1. HfTi$_{3}$O$_{3}$(10$\bar{2}$) (space group Cm): ML-r2SCAN surface energy 1.69 J/m²
2. Sr$_{4}$Bi$_{3}$I(111) (space group Im$\bar{3}$m): ML-r²SCAN+rVV10 surface energy 0.45 J/m²
3. HgZn$_{2}$F$_{6}$(010) (space group Immm): ML-r²SCAN+rVV10 surface energy 0.58 J/m²
4. CAuGe(100) (space group F$\bar{4}$3m): ML-r2SCAN surface energy 0.33 J/m²
5. SrCaAl$_{10}$Co$_{3}$Ni$_{3}$(101) (space group Pmma): ML-r2SCAN surface energy 1.46 J/m²
6. AcInGa (space group P63mc), (10-10) surface: ML-r²SCAN+rVV10 surface energy 1.20 J/m²
7. ZrCo2Sn2 (space group I4/mmm), (001) surface: ML-r2SCAN surface energy 0.81 J/m²
8. Sc2Ta2HgSi (space group F222), (011) surface: ML-r2SCAN surface energy 1.76 J/m²
9. Hf2Fe2GeSi (space group Pmn21), (021) surface: ML-r2SCAN surface energy 2.23 J/m²
10. Fe7CrW12O48 (space group R3), (0001) surface: ML-r2SCAN surface energy 0.54 J/m²
11. Zn$_{2}$MoF$_{6}$(100) (space group P4$_{2}$/mnm): ML-r²SCAN+U surface energy 0.67 J/m²
12. Ni$_{6}$B$_{5}$(112) (space group C2/c): ML-r2SCAN surface energy 1.98 J/m²
13. Na$_{4}$Ag$_{7}$Cu$_{3}$SnIn$_{9}$(910) (space group C222$_{1}$): ML-r2SCAN surface energy 0.64 J/m²
14. Nb$_{9}$O$_{2}$N$_{4}$(10$\bar{1}$0) (space group P$\bar{3}$1m): ML-r2SCAN surface energy 2.46 J/m²
15. N$_{6}$Br$_{6}$(100) (space group P2$_{1}$/c): ML-r²SCAN+rVV10 surface energy 0.13 J/m²
16. Nb3Al (space group P4/mmm), (217) surface: ML-r2SCAN surface energy 2.26 J/m²
17. SrAs$_{7}$O$_{12}$(11$\bar{1}$) (space group P2$_{1}$/c): ML-r²SCAN+rVV10 surface energy 0.27 J/m²
18. Sc$_{2}$AsSe(11$\bar{2}$8) (space group P6$_{3}$/mmc): ML-r2SCAN surface energy 1.03 J/m²
19. LiAlBi$_{2}$(110) (space group I$\bar{4}$2d): ML-r²SCAN+rVV10 surface energy 0.47 J/m²
20. Sr$_{2}$Ca$_{4}$Sb$_{3}$I$_{2}$Br(001) (space group P$\bar{1}$): ML-r2SCAN surface energy 0.27 J/m²
21. CrSi$_{3}$(01$\bar{1}$2) (space group R$\bar{3}$m): ML-r2SCAN surface energy 1.51 J/m²
22. Y$_{2}$ZrGeTe$_{6}$(100) (space group Fdd2): ML-r²SCAN+rVV10 surface energy 0.43 J/m²
23. ordered Ba$_{2.5}$Sr$_{2.5}$Bi$_{3}$(010) (space group Amm2): ML-r²SCAN+rVV10 surface energy 0.61 J/m²
24. AlGaSnGe2Te (space group P-6m2), (20-21) surface: ML-r²SCAN+rVV10 surface energy 0.85 J/m²